Surrogate-model predictions

Crystal	Space group	System	Method	Remark	Result
InGaZnO4	P2/m	lanthanum atom occupying an indium site beside substitutional calcium on the indium sublattice, an ordered alloy	ML-HSE06	-	binding energy (positive if they attract) (Ca_In(-1) + La_In(0) → Ca_In–La_In(-1)) 0.05 eV
wurtzite ZnO	-	Sc substituting for Zn paired with a Sr atom occupying a Zn site	ML-HSE06	-	binding energy associated with Sc_Zn(+1) + Sr_Zn(0) → Sc_Zn–Sr_Zn(+1) 0.06 eV
alpha-Al2O3	-	La_Al substitutional defect in the first coordination shell of the Cr interstitial	ML-estimated HSE06	-	stabilization energy of the pair in La_Al(0) + Cr_i(-1) → La_Al–Cr_i(-1) 0.62 eV
Si	-	Co_Si with a neighbouring V_Si in charge state -1, diamond-cubic	ML-estimated r2SCAN	-	hopping barrier for long-range diffusion 1.35 eV
C-type Y2O3	-	first-neighbour pair formed by substitutional S on the O site and a single W atom replacing Y	estimated HSE06	-	complex binding energy for total charge 0 1 eV
cubic GaP	-	Ti_Ga substitutional defect as a nearest neighbour of the P vacancy	ML-predicted HSE06	-	binding energy (positive if they attract) (Ti_Ga(0) + v_P(-1) → Ti_Ga–v_P(-1)) 0.95 eV
SiC	F-43m	Cu_C–V_C pair with charge +2, 3C	ML-r2SCAN	-	activation energy for migration 5.2 eV
cubic Sc2O3	Ia-3	Fe_Sc substitutional defect and Sn substituting for Sc side by side	estimated HSE06	shallow levels aren't counted	thermodynamic +3/+2 level above the valence band 0.26 eV